Formula, Space group, Case, Method, Remark, Result
Mn2Cr4Te12PdAu2, Fd-3m, "neutral Te vacancy, Te-rich", ML-r2SCAN+rVV10, -, ΔEf 1.73 eV
Sb-doped Rh at 900 K, -, -, ML-DFT (r2SCAN), -, ΔG_seg (bulk → GB) -0.64 eV
Sn5Se2I6, C2/m, -, ML-r2SCAN+rVV10, -, hole effective mass 0.56 m0
SiO2-TiO2-CaO-ZrO2 glass (molar ratio 69:11:10:10), -, -, ML-r2SCAN+rVV10, a learned potential made the glass, ρ 2.73 g/cc
GaInMg4O7, P6_3/mmc, "Mg_i diffusion, ion charge: 2, path: the easiest", ML-HSE06 on a learned potential's paths, -, diffusion barrier 1.19 eV
AlPd (110), Pm-3m, -, ML-RPBE, -, ΔE_O (RPBE) -0.38 eV
"crystalline Ti3WN4 on top of amorphous HfSiO4, with 7 interfacial O atoms per nm²", -, -, ML-DFT (r2SCAN), a learned potential made the glass; this method failed a lab check, effective work function of the metal on the dielectric 5.83 eV
Ir (001) on top of rutile-type IrO2 (100), -, -, ML-r2SCAN+rVV10, this method failed a lab check, interfacial cleavage energy 3.49 J/m²
MoBi2O6, P-3m1, -, ML-DFT (r2SCAN), -, "isotopically pure average lattice thermal conductivity at 300 K (r2SCAN, BTE) 1.81 W/(m·K)"
TiAmO3Cl, C2/m, -, ML-DFT (r2SCAN), -, ΔEf -3.15 eV per atom
Bi4O4Se3, Cm, -, ML-DFT (r2SCAN), -, hole effective mass 0.63 m0
Ge41Te36Se19As4 glass, -, -, ML-r2SCAN+rVV10, a learned potential made the glass, Young's modulus of elasticity 25.0 GPa